Q: What does ML-r²SCAN give for MgRh4Zn2Ga (P4/mmm)?
A: The absorption cross section per unit volume of a small sphere in water from 700 to 1350 nm is 7.8 μm²/μm³.

Task: estimate the ML-r²SCAN result for ScMn3Rh3P4 (P-6m2).
Answer: absorption cross section per unit volume of a small sphere in water from 700 to 1350 nm 5.0 μm²/μm³

Q: What does ML-r²SCAN give for Mn9Nb3Ni2Ir4 (P-1)?
A: The absorption cross section per unit volume of a small sphere in water from 700 to 1350 nm is 3.4 μm²/μm³.

Task: estimate the ML-r²SCAN result for TaHf5O3 (C2/m).
Answer: absorption cross section per unit volume of a small sphere in water from 700 to 1350 nm 5.7 μm²/μm³

Task: estimate the ML-r2SCAN+rVV10 result for La₄SnSiSe₂ (P2/m, #10).
Answer: absorption cross section per unit volume of a small sphere in water from 700 to 1350 nm 8.1 μm²/μm³

Q: What does ML-r²SCAN give for BaMg₄Ag₂ (R-3m, #166)?
A: The absorption cross section per unit volume of a small sphere in water from 700 to 1350 nm is 4.6 μm²/μm³.

Task: estimate the ML-r²SCAN result for Ta18Nb3FePt5 (Amm2).
Answer: absorption cross section per unit volume of a small sphere in water from 700 to 1350 nm 3.2 μm²/μm³

Q: What does ML-r²SCAN give for TiV₄Fe₃Ru₂ (R3, #146)?
A: The absorption cross section per unit volume of a small sphere in water from 700 to 1350 nm is 3.6 μm²/μm³.

Q: What does ML-r²SCAN give for Sr2Mg6Cu3 (P-62m)?
A: The absorption cross section per unit volume of a small sphere in water from 700 to 1350 nm is 2.4 μm²/μm³.

Task: estimate the ML-r²SCAN result for Ta3Mn2 (P4/mmm).
Answer: absorption cross section per unit volume of a small sphere in water from 700 to 1350 nm 3.3 μm²/μm³

Q: What does ML-r²SCAN give for SrAg2AsGe (I4mm)?
A: The absorption cross section per unit volume of a small sphere in water from 700 to 1350 nm is 9 μm²/μm³.

Task: estimate the ML-r²SCAN result for ZrVRh (Imma, #74).
Answer: absorption cross section per unit volume of a small sphere in water from 700 to 1350 nm 3.4 μm²/μm³